monoclinic Ca5P8 [C2/m], Ge replacing P (Ge_P), in the growth that favours it most / ML-r²SCAN with HSE06 band edges (remark: further charges may be stable) / defect formation energy of the +1 charge state for EF at the valence band edge: 0.8 eV